## R-3m KNdS2 (10-14) on C2/c Lu2SiO5 (11-1)
ML-r²SCAN+rVV10 with HSE06 band edges results
remark: 4f levels left out
valence offset (film less substrate): 1.91 eV

## YGe3 (P63/mmc)
ML-r²SCAN+rVV10 results
bulk modulus: 81 GPa

## NaxAg1−xNbO3 (x = 0.5)–SrSnO3 heterointerface, pseudomorphic on YScO3(001)
an ML model of a dielectric-dependent hybrid with spin–orbit coupling results
remark: this method failed a lab check
electron barrier from the first layer into the second: 0.73 eV

## NaSbO3–KTaO3 heterointerface, pseudomorphic on BiScO3(001)
an ML model of a dielectric-dependent hybrid with spin–orbit coupling results
remark: this method failed a lab check
hole barrier from the first layer into the second: -0.36 eV

## Ag3V4Ba3 (#11)
ML-r2SCAN results
plasma frequency: 1.57 eV

## Ge5Sb26Se24S45 glass (at.%)
ML-r²SCAN+rVV10 results
remark: a learned potential made the glass
Young's modulus: 18.4 GPa

## RuAl (110)/1L PtSe2
ML-r²SCAN+rVV10 with HSE06 band edges results
remark: this method failed a lab check
electron barrier: 1.11 eV

## amorphous B47Mg35Fe18 oxide
ML-r²SCAN with HSE06's shift results
remark: a learned potential made the glass; this method failed a lab check
estimated Tauc gap: 4.49 eV

## Ti2MgSr5SiN8 (#2), neutral nitrogen vacancy, N-rich conditions
ML-r2SCAN results
defect formation energy: 3.67 eV

## ZrMgY2O6 (#14)
ML-HSE06 results
estimated band gap: 6.23 eV

## ZnCu2GeS4 (#82), bismuth atom occupying a germanium lattice site
ML-HSE06 results
remark: further charges may be stable
transition level above valence band (+1/0): 0.67 eV

## W4Si37B51C8 glass (at.%, 2.247 g/cc)
ML-r²SCAN+rVV10 results
remark: a learned potential made the glass
formation energy: 0.32 eV/atom

## Al0.75Ga0.25Sb/Al0.3125Ga0.6875Sb on InAs(001)
ML-HSE06 with spin–orbit coupling results
remark: this method failed a lab check
hole barrier from the first layer into the second: -0.19 eV

## Ni2Yb (#139)
ML-r2SCAN results
estimated band gap: 0.00 eV

## NiTbSb (#216), antimony-on-nickel antisite defect
ML-DD-RSH-CAM results
remark: further charges may be stable; 4f levels left out
transition level above valence band (0/-1): 0.47 eV

## Fm-3m SrO (100) on Pnma LaGaO3 (100)
ML-r²SCAN+rVV10 with HSE06 band edges results
valence offset (film less substrate): 1.30 eV

## P63/m Si3N4 (0001) on Cmcm Ta3N5 (023)
ML-r²SCAN+rVV10 with HSE06 band edges results
valence offset (film less substrate): 0.15 eV

## ErCo2O4Br (P4/mmm), (102) surface, from the bulk band edges
ML-HSE06 results
remark: 4f levels left out
ionization energy: 6.84 eV

## amorphous Hf0.9Ca0.1O1.9/Si heterojunction
ML-r²SCAN with hybrid band edges results
remark: a learned potential made the glass; this method failed a lab check
electron barrier: 1.61 eV

## Ge44Sb29S27 glass (at.%)
ML-r²SCAN+rVV10 results
remark: a learned potential made the glass
formation energy: 0.00 eV/atom

## CoLa4Ge2 (#139)
ML-PBEsol results
estimated band gap: 0.00 eV

## (SnO2)0.969(Ga2O3)0.031 glass
ML-r²SCAN+rVV10 results
remark: a learned potential made the glass
Young's modulus: 129 GPa

## β-AlGaO3–β-AlInxGa1−xO3 (x = 0.25) heterointerface, pseudomorphic on β-Al0.25In0.25Ga1.5O3(001)
an ML model of a dielectric-dependent hybrid with spin–orbit coupling results
remark: this method failed a lab check
electron barrier from the first layer into the second: -0.32 eV

## Ag2Ge2Te12MoPt2 (#160)
ML-r²SCAN+rVV10 results
plasma frequency: 1.28 eV